Estimates, from a fitted model

Each compound, then its ML-estimated heat of formation [eV/atom]
Ba3Co2O6, -2.26
Gd4Bi3, -0.97
Cs2RuO4, -1.50
La7Ga2Rh3O18, -2.84
Sr2B5IO9 (Pnn2), -2.80
Os3Pb, 0.51
Li2Sc3Cl11, -2.33
NdVSiO6, -3.12
Bi2Se1.67Te1.33, -0.23
H2Se, -0.06
Zn11Tl2, 0.01
Rh3Pb, -0.09
pyrochlore Y2Zr2O7, -3.84
LiAuCl4, -0.92
Nb0.48Ta0.52, -0.05
Mn7F2, -0.85